Surrogate-model predictions

Within estimated r2SCAN+rVV10, Fm-3m Ir(100) on Cmcm MgTi2O5(001) (remark: this method failed a lab check: work of separation) is found to have an interface separation energy of 1.48 J/m².
Within estimated r2SCAN+rVV10, an orthorhombic YGe3(021)/cubic Ca(110) junction is found to have an interface separation energy of 2.02 J/m².
a tetragonal Mn2Au(001)/tetragonal Ca4Sb2O(001) junction was studied in estimated r2SCAN+rVV10 (remark: this method failed a lab check: work of separation), where its interface separation energy equals 1.33 J/m².
a hexagonal Sc5Ge3(0001)/trigonal HfTe2(0001) junction was studied in estimated r2SCAN+rVV10, where its interface separation energy equals 1.43 J/m².